Surrogate-model predictions

Fm-3m Rh(111) on Pm-3m PaIr3(100) | surrogate r2SCAN+rVV10 | W_sep: 4.89 J m⁻²
P6222 TaGe2(0001) on P-3m1 CaCd2P2(0001) | surrogate r2SCAN+rVV10 (remark: this method failed a lab check: work of separation) | W_sep: 1.33 J m⁻²
PbTe(110) covered by TiRu(110) | surrogate r2SCAN+rVV10 (remark: this method failed a lab check: work of separation) | W_sep: 1.89 J m⁻²
MoC(11-20) covered by V3B4(001) | surrogate r2SCAN+rVV10 | W_sep: 5.45 J m⁻²
Li(110)/YPO4(100) interface | surrogate r2SCAN+rVV10 (remark: this method failed a lab check: a work of adhesion's change between two substrates) | W_sep: 1.07 J m⁻²
cubic La(111) covered by TmMg(100) | surrogate r2SCAN+rVV10 | W_sep: 1.96 J m⁻²
HfIr3(100) covered by Be(0001) | surrogate r2SCAN+rVV10 | W_sep: 5.39 J m⁻²
BaMg2Bi2(0001) covered by Sb(01-15) | surrogate r2SCAN+rVV10 (remark: this method failed a lab check: work of separation) | W_sep: 0.5 J m⁻²
P63/mmc Mg(0001) on P63/mmc Lu(10-11) | surrogate r2SCAN+rVV10 | W_sep: 1.92 J m⁻²
K2PtCl4(001) covered by Sr4As2O(001) | surrogate r2SCAN+rVV10 | W_sep: 0.47 J m⁻²
CuSbS2(001) covered by bcc W(100) | surrogate r2SCAN+rVV10 (remark: this method failed a lab check: work of separation) | W_sep: 3.12 J m⁻²
YZn(110) covered by TiSi2(001) [Cmcm] | surrogate r2SCAN+rVV10 | W_sep: 2.73 J m⁻²